{"formula": "AlAs0.6875P0.3125/ZnS0.25Se0.75 heterojunction on a (001) GaAs substrate", "xc": "ML-HSE06+SOC", "remark": "this method failed a lab check", "band offset CBM(second layer) − CBM(first layer) [eV]": 0.0}
{"formula": "In0.6875Ga0.3125As0.75P0.25/In0.5Ga0.5P heterojunction on a (001) InP substrate", "xc": "ML-HSE06+SOC", "remark": "this method failed a lab check", "band offset CBM(second layer) − CBM(first layer) [eV]": 0.5}
{"formula": "Mg0.0625Zn0.9375O/In0.3125Al0.4375Ga0.25N heterojunction on a (10−10) Al0.1875Ga0.8125N substrate", "xc": "ML-HSE06+SOC", "remark": "this method failed a lab check", "band offset CBM(second layer) − CBM(first layer) [eV]": -0.1}
{"formula": "InAs/InAs0.625P0.375 heterojunction on a (110) InP substrate", "xc": "ML-HSE06+SOC", "remark": "this method failed a lab check", "band offset CBM(second layer) − CBM(first layer) [eV]": 0.2}
{"formula": "In0.4375Ga0.5625As/MgS heterojunction on a (001) GaAs substrate", "xc": "ML-HSE06+SOC", "remark": "this method failed a lab check", "band offset CBM(second layer) − CBM(first layer) [eV]": 0.9}
{"formula": "Al0.5Ga0.5As0.75Sb0.25/In0.625Ga0.375As heterojunction on a (001) Al0.375Ga0.625As substrate", "xc": "ML-HSE06+SOC", "remark": "this method failed a lab check", "band offset CBM(second layer) − CBM(first layer) [eV]": -0.8}
{"formula": "In0.5Al0.25Ga0.25As/In0.75Ga0.25As0.875P0.125 heterojunction on a (001) AlAs0.875Sb0.125 substrate", "xc": "ML-HSE06+SOC", "remark": "this method failed a lab check", "band offset CBM(second layer) − CBM(first layer) [eV]": -0.3}
{"formula": "InAs/MgS heterojunction on a (001) In0.375Al0.625As substrate", "xc": "ML-HSE06+SOC", "remark": "this method failed a lab check", "band offset CBM(second layer) − CBM(first layer) [eV]": 1.3}
{"formula": "AlN/In0.125Al0.3125Ga0.5625N on Al0.75Ga0.25N(10−10)", "xc": "ML-HSE06+SOC", "remark": "this method failed a lab check", "band offset CBM(second layer) − CBM(first layer) [eV]": -1.3}
{"formula": "AlAs/Hg0.0625Zn0.9375S0.625Se0.25Te0.125 heterojunction on a (001) GaAs substrate", "xc": "ML-HSE06+SOC", "remark": "this method failed a lab check", "band offset CBM(second layer) − CBM(first layer) [eV]": -0.2}
{"formula": "In0.1875Al0.8125As0.5625P0.4375/AlSb heterojunction on a (001) GaP0.375Sb0.625 substrate", "xc": "ML-HSE06+SOC", "remark": "this method failed a lab check", "band offset CBM(second layer) − CBM(first layer) [eV]": 0.3}
{"formula": "Al0.3125Ga0.6875N/In0.0625Al0.6875Ga0.25N on Al0.1875Ga0.8125N(0001)", "xc": "ML-HSE06+SOC", "remark": "this method failed a lab check", "band offset CBM(second layer) − CBM(first layer) [eV]": 0.2}
{"formula": "AlAs/AlAs0.0625P0.9375 heterojunction on a (001) AlAs0.4375P0.5625 substrate", "xc": "ML-HSE06+SOC", "remark": "this method failed a lab check", "band offset CBM(second layer) − CBM(first layer) [eV]": -0.3}
{"formula": "Ge/In0.0625Al0.1875Ga0.75As0.75Sb0.25 on Al0.25Ga0.75As(001)", "xc": "ML-HSE06+SOC", "remark": "this method failed a lab check", "band offset CBM(second layer) − CBM(first layer) [eV]": 0.1}
{"formula": "In0.625Ga0.375As/InAs0.5P0.5 on InP(001)", "xc": "ML-HSE06+SOC", "remark": "this method failed a lab check", "band offset CBM(second layer) − CBM(first layer) [eV]": 0.1}
{"formula": "In0.625Ga0.375P/Al0.25Ga0.75As heterojunction on a (001) GaSb substrate", "xc": "ML-HSE06+SOC", "remark": "this method failed a lab check", "band offset CBM(second layer) − CBM(first layer) [eV]": 0.0}
{"formula": "AlSb/InP heterojunction on a (001) GaSb substrate", "xc": "ML-HSE06+SOC", "remark": "this method failed a lab check", "band offset CBM(second layer) − CBM(first layer) [eV]": -1.0}
{"formula": "In0.625Ga0.375As/InAs0.6875P0.3125 on Zn0.5Cd0.5Se(001)", "xc": "ML-HSE06+SOC", "remark": "this method failed a lab check", "band offset CBM(second layer) − CBM(first layer) [eV]": 0.0}
{"formula": "In0.875Ga0.125As/AlAs0.6875Sb0.3125 heterojunction on a (110) AlAs0.25Sb0.75 substrate", "xc": "ML-HSE06+SOC", "remark": "this method failed a lab check", "band offset CBM(second layer) − CBM(first layer) [eV]": 1.0}
{"formula": "In0.1875Ga0.8125N/In0.1875Al0.25Ga0.5625N on GaN(10−10)", "xc": "ML-HSE06+SOC", "remark": "this method failed a lab check", "band offset CBM(second layer) − CBM(first layer) [eV]": 0.3}
{"formula": "Ge/GaP0.5625Sb0.4375 on GaAs(001)", "xc": "ML-HSE06+SOC", "remark": "this method failed a lab check", "band offset CBM(second layer) − CBM(first layer) [eV]": 0.3}
{"formula": "Al0.0625Ga0.9375N/In0.1875Al0.625Ga0.1875N heterojunction on a (0001) GaN substrate", "xc": "ML-HSE06+SOC", "remark": "this method failed a lab check", "band offset CBM(second layer) − CBM(first layer) [eV]": 0.1}
{"formula": "GaAs0.25Sb0.75/AlAs0.1875Sb0.8125 heterojunction on a (001) GaSb substrate", "xc": "ML-HSE06+SOC", "remark": "this method failed a lab check", "band offset CBM(second layer) − CBM(first layer) [eV]": 0.6}
{"formula": "In0.8125Ga0.1875As/In0.625Ga0.375P on GaSb(001)", "xc": "ML-HSE06+SOC", "remark": "this method failed a lab check", "band offset CBM(second layer) − CBM(first layer) [eV]": 0.5}